# Machine-learning estimates

We ran ML-r2SCAN with HSE06's shift on a-Al–Zr–O (32.1 at.% Al, 6.6 at.% Zr and 61.3 at.% O) (remark: a learned potential made the glass; this method failed a lab check) and found that its predicted Tauc gap is 5.61 eV.